Output of a DFT surrogate for known or invented materials.

| Formula | Space group | Method | Result |
|---|---|---|---|
| Ga3 In12 Pt16 Sb1 Sr8 | P-4m2, #115 | ML-r2SCAN | plasma frequency 3.7 eV |
| As1 Hf1 | Imm2, #44 | an ML model of the bands' velocities (r2SCAN, with PBEsol's spin-orbit correction) | plasma energy in r2SCAN 2.6 eV |
| Cu2 In1 Mo1 | I4_1/a, #88 | ML-r2SCAN | plasma frequency 3.4 eV |
| Ir1 Mg2 Ni1 Zn1 | Imm2, #44 | ML-r2SCAN | plasma frequency 5.2 eV |